Calculated results with some random noise added

According to approximate hybrid DFT (HSE06), a defect pair of a substitutional carbon impurity at the oxygen site and hydrogen in an interstitial position in baddeleyite-type HfO2 (remark: C_O–H_i(+7) may not be converged; the host may rearrange around C_O(+6); C_O(+6) may not be converged) has an E_bind (Fermi level at the host's own trapped hole's level, positive means attraction) of -1.72 eV.